- film of CuAu(101) on B-terminated aluminium diboride-type MgB$_2$(0001): ML-r²SCAN+rVV10 (remark: this method failed a lab check) work of separation 3.22 J/m²
- PdCu$_2$Bi (Pmmn, #59): ML-r2SCAN bulk modulus 102 GPa
- Sr$_{0.5}$Pb$_{0.5}$HfO$_3$/PbHfO$_3$ heterojunction, pseudomorphic on NdScO$_3$(001): an ML model of a dielectric-dependent hybrid+SOC (remark: this method failed a lab check) hole barrier from the first layer into the second 0.07 eV
- lithium lead cerium chloride (LiPb₂CeCl₈) (No. 10): ML-HSE06 estimated band gap 3.93 eV
- amorphous Ta$_{13.3}$Al$_8$Ti$_{7.6}$B$_{4.3}$O$_{66.8}$: ML-r²SCAN+rVV10 (remark: a learned potential made the glass) density 5.43 g/cm³
- CaMg$_3$Te$_4$ (P4/mmm, #123): ML-HSE06 estimated band gap 1.38 eV
- GaAsSb (56.25% Sb)/HgZnSe (50% Hg) heterojunction, pseudomorphic on Al$_{0.5625}$Ga$_{0.4375}$As$_{0.25}$Sb$_{0.75}$(001): ML-HSE06+SOC (remark: this method failed a lab check) hole barrier from the first layer into the second 0.82 eV
- InAs/In$_{0.8125}$Al$_{0.125}$Ga$_{0.0625}$As heterojunction, pseudomorphic on InAs(001): ML-HSE06+SOC (remark: this method failed a lab check) electron barrier from the first layer into the second 0.16 eV